Compound & Space group & Case & Method & Remark & (+/0) CTL above the VBM [eV] \\
\hline
CaGe7N10 & Pc & N vacancy & ML-hybrid DFT (HSE06) & further charges may be stable & 2.33 \\